Values estimated by a neural network for known or invented materials

With ML-r²SCAN+rVV10, from the Fermi surface, we obtain for Sn₂Cu₂Th [P4/nmm, No. 129] a mean plasma frequency of 3.24 eV.
With ML-DFT-r2SCAN, we obtain for Sr5Fe5Cu2P5Au3 [P-4m2] a shear modulus of 36.9 GPa.